Estimates, from a fitted model

Property summary for Li3I2Br: ML-estimated rigidity modulus, 11.9 GPa.

Property summary for TiCaNa2F8: ML-estimated rigidity modulus, 24.4 GPa.

Property summary for I4/mmm Ti2Eu2S2O5: ML-estimated rigidity modulus, 65 GPa.

Property summary for HoErPSb: ML-estimated rigidity modulus, 48.0 GPa.